Ti2Co4Mn2C (I4/mmm, tetragonal); ML-r2SCAN; elastic constant (C12): 100 GPa
Ba2Ni4Sn3Zn (P-4m2); ML-r2SCAN; states at the Fermi level: 0.70 per eV per atom
PbHgCs2 (Cmcm, orthorhombic); ML-r2SCAN; density: 5.8 g/cm³
Na3AsS4 (P-421c, tetragonal), (101) surface, from the bulk band edges; ML-r2SCAN; electron affinity: 2.6 eV